Estimates for ideal, clean interfaces

TiTc(100) (Pm-3m)/Sr3Ti2O7(001) (I4/mmm) by ML-r2SCAN+rVV10 (remark: this method failed a lab check: work of separation) => work of separation 1.44 J/m²
Fm-3m ScB12(111) on P-3m1 La2O2S(0001) by ML-r2SCAN+rVV10 (remark: this method failed a lab check: work of separation) => work of separation 1.76 J/m²
Nb2B3(010) (Cmcm)/Hf(10-11) (P63/mmc) by ML-r2SCAN+rVV10 => work of separation 4.49 J/m²
Nd(0001) (P63/mmc)/TiTc(100) (Pm-3m) by ML-r2SCAN+rVV10 => work of separation 3.78 J/m²
FePt(101) (P4/mmm)/HfO2(111) (Fm-3m) by ML-r2SCAN+rVV10 (remark: this method failed a lab check: work of separation) => work of separation 1.02 J/m²
AlSb(111)A (F-43m)/BN(111)B (F-43m) by ML-r2SCAN+rVV10 => work of separation 1.71 J/m²
PtP2(100) (Pa-3)/PbTiO3(110) (Pm-3m) by ML-r2SCAN+rVV10 => work of separation 1.39 J/m²
MgB2(10-10) (P6/mmm)/Mo3Si(111) (Pm-3n) by ML-r2SCAN+rVV10 => work of separation 6.01 J/m²
HfSi(210) (Pnma)/AlTi4N3(0001) (P63/mmc) by ML-r2SCAN+rVV10 => work of separation 3.93 J/m²
Cmc21 WP2(010) on I41md NbAs(103) by ML-r2SCAN+rVV10 => work of separation 1.18 J/m²
LaFeO3(110) (Pnma)/Ga2AsP(100) (P-4m2) [zincblende (110)] by ML-r2SCAN+rVV10 => work of separation 0.94 J/m²
RuB2(110) (Pmmn)/MgB2(0001) (P6/mmm) by ML-r2SCAN+rVV10 => work of separation 4.48 J/m²
WSi2(001) (I4/mmm)/W(110) (Im-3m) by ML-r2SCAN+rVV10 => work of separation 4.81 J/m²
NbIr(100) (P4/mmm)/Mo2C(111) (Pbcn) by ML-r2SCAN+rVV10 => work of separation 5.08 J/m²
MoN(10−11) with a Sc(0001) overlayer by ML-r2SCAN+rVV10 (remark: this method has passed no lab check, and failed one on pairs that react) => work of separation 4.11 J/m²
P63/mmc Nb2AlC(0001) on P-43m Cu3TaSe4(100) by ML-r2SCAN+rVV10 (remark: this method failed a lab check: work of separation) => work of separation 2.26 J/m²